Approximate values: calculated results with some random noise added.

For reference, the approximate DFT-r2SCAN solute–vacancy binding energy E_b (E_b > 0 for attraction) for Ti-vacancy-assisted migration of Ti-site Ge in Ti (P63/mmc, hcp) is 0.21 eV.
With approximate DFT-r2SCAN, the solute–vacancy binding energy E_b (E_b > 0 for attraction) for Pt migration by the vacancy mechanism in Ru (P63/mmc, hcp, on Ru's site, paired with a vacancy of Ru) is 0.31 eV.
The solute–vacancy binding energy E_b (E_b > 0 for attraction) for Cu-vacancy-assisted migration of Cu-site In in Cu (Fm-3m, fcc), according to approximate DFT-r2SCAN, is about 0.33 eV.
According to approximate DFT-r2SCAN, the solute–vacancy binding energy E_b (E_b > 0 for attraction) for Mo-vacancy-assisted migration of Mo-site Re in Mo (Im-3m, bcc) equals about 0.3 eV.
